Q: What does ML-DFT-r2SCAN give for Ta3GeH (Cmcm)?
A: The optical reflectivity R at 650 nm is 54.2 %.

Task: estimate the ML-DFT-r2SCAN result for tetragonal YSrPd2B (yttrium strontium palladium boride) (P4/mmm, tetragonal).
Answer: optical reflectivity R at 650 nm 47.9 %

Q: What does ML-DFT-r2SCAN give for Pt$_{2}$Co$_{15}$Y$_{2}$ (R-3m)?
A: The optical reflectivity R at 650 nm is 61.4 %.

Task: estimate the ML-DFT-r2SCAN result for Sn$_{5}$Fe$_{5}$NbTi$_{4}$ (R3m).
Answer: optical reflectivity R at 650 nm 51.2 %